# A fitted model's guesses (not first-principles results)

film of AlN(11-20) on Sb2S3(100) / ML-r2SCAN+rVV10 with HSE06 band edges / Ev(film) - Ev(substrate): -1.2 eV
film of BeS(110) on Li2S(111) / ML-r2SCAN+rVV10 with HSE06 band edges / Ev(film) - Ev(substrate): -1.5 eV
film of PtP2(100) on CdTe(110) / ML-r2SCAN+rVV10 with HSE06 band edges / Ev(film) - Ev(substrate): 0.1 eV
film of HoN(100) on HfSe3(101), fit 2 / ML-r2SCAN+rVV10 with HSE06 band edges (remark: 4f levels left out) / Ev(film) - Ev(substrate): 0.0 eV
film of tetragonal BaTiO3(110) on WS2(0001) / ML-r2SCAN+rVV10 with HSE06 band edges / Ev(film) - Ev(substrate): -1.6 eV
film of ZnGa2O4(100) on MgTi2O5(110) / ML-r2SCAN+rVV10 with HSE06 band edges / Ev(film) - Ev(substrate): -0.4 eV
film of CaSO4(010) on ZnO(10-10) / ML-r2SCAN+rVV10 with HSE06 band edges / Ev(film) - Ev(substrate): -1.6 eV
film of KNiF3(100) on MgIn2S4(100) / ML-r2SCAN+rVV10 with HSE06 band edges / Ev(film) - Ev(substrate): -1.3 eV
film of Ba2ZnN2(110) on Rh2O3(001) / ML-r2SCAN+rVV10 with HSE06 band edges / Ev(film) - Ev(substrate): 0.7 eV
Pm-3m KMgF3(110) on I-42d ZnSnP2(100) / ML-r2SCAN+rVV10 with HSE06 band edges / Ev(film) - Ev(substrate): -5.6 eV
R-3m LaSb5O12(10-14) on Fm-3m RbH(100) / ML-r2SCAN+rVV10 with HSE06 band edges / Ev(film) - Ev(substrate): -1.6 eV
film of ZnF2(100) on AlAsO4(01-12) / ML-r2SCAN+rVV10 with HSE06 band edges / Ev(film) - Ev(substrate): -0.8 eV
Pmc21 ScAlN2(100) [wurtzite (11-20)] on Cmc21 Mg2PN3(100) / ML-r2SCAN+rVV10 with HSE06 band edges / Ev(film) - Ev(substrate): 0.2 eV
Pm-3m RbAu(110) on Pbca HfO2(001) / ML-r2SCAN+rVV10 with HSE06 band edges / Ev(film) - Ev(substrate): 3.6 eV
Pnma GeS(100) on P-1 Ca2V2O7(101) / ML-r2SCAN+rVV10 with HSE06 band edges / Ev(film) - Ev(substrate): 3.0 eV
film of K2O(111) on InF3(0001) / ML-r2SCAN+rVV10 with HSE06 band edges / Ev(film) - Ev(substrate): 5.6 eV